Estimated by a model fitted to DFT

At the ML-estimated r2SCAN+rVV10 level, P4/mmm CoPt(100) on P-3m1 TiTe2(0001) shows a work of separation of 1.46 J/m².

At the ML-estimated r2SCAN+rVV10 level, Bi3Se4(0001) on top of Ti5Si3(0001) shows a work of separation of 3.01 J/m².

At the ML-estimated r2SCAN+rVV10 level, CuS(0001) on top of Zr2Ni(101) shows a work of separation of 4.47 J/m².

According to ML-estimated r2SCAN+rVV10, ZrSi(010) on top of TiSi2(010) [Cmcm] has a work of separation of 2.97 J/m².

At the ML-estimated r2SCAN+rVV10 level, Ti3AlC(111) on top of LaPd3(111) shows a work of separation of 3.33 J/m².

At the ML-estimated r2SCAN+rVV10 level, Ba3SnO(110) on top of Ag2O(110) (remark: this method failed a lab check: work of separation) shows a work of separation of 2.32 J/m².

At the ML-estimated r2SCAN+rVV10 level, Fm-3m Ca(100) on Fm-3m Rb2Te(110) (remark: this method failed a lab check: work of separation) shows a work of separation of 0.4 J/m².

According to ML-estimated r2SCAN+rVV10, Pd(111) on top of Ni3Si(100) has a work of separation of 4.76 J/m².

According to ML-estimated r2SCAN+rVV10, AgMg(110) on top of NbC(110) (remark: this method has passed no lab check, and failed one on pairs that react) has a work of separation of 2.6 J/m².

At the ML-estimated r2SCAN+rVV10 level, SrCN2(01-12) on top of GdScO3(001) shows a work of separation of 1.44 J/m².

According to ML-estimated r2SCAN+rVV10, Pb(001) on top of LaGaO3(120) (remark: this method failed a lab check: a work of adhesion's change between two substrates) has a work of separation of 0.53 J/m².

At the ML-estimated r2SCAN+rVV10 level, Cd(0001) on top of WSi2(001) (remark: this method has passed no lab check, and failed one on pairs that react) shows a work of separation of 1.58 J/m².

At the ML-estimated r2SCAN+rVV10 level, I4/mcm Ir3Si(110) on R-3 BiI3(01-12) (remark: this method failed a lab check: work of separation) shows a work of separation of 2.05 J/m².

At the ML-estimated r2SCAN+rVV10 level, Ag(110) on top of hexagonal CdSe(11-20) (remark: this method failed a lab check: work of separation) shows a work of separation of 0.86 J/m².

At the ML-estimated r2SCAN+rVV10 level, V(110) on top of Zr-terminated CaZrO3(010) (remark: this method failed a lab check: a work of adhesion's change between two substrates) shows a work of separation of 2.24 J/m².

According to ML-estimated r2SCAN+rVV10, Pm-3m TiTc(111) on Fm-3m CaF2(110) (remark: this method failed a lab check: work of separation) has a work of separation of 1.16 J/m².